Surrogate-model predictions

Crystal	Case	Theory	Remark	E(+1/0) - E_VBM [eV]
Si (silicon)	complex of a chlorine interstitial and a lithium interstitial	ML-predicted DFT-HSE06	shallow levels aren't counted	0.82